According to ML-DFT-r2SCAN, Zr6GeAl2 (space group P-62m, #189) has a formation energy from the elements of -0.5 eV atom⁻¹.
According to ML-PBE0, Sr2Sc4As2O13 (space group P-1) has a predicted electronic band gap of 6.2 eV.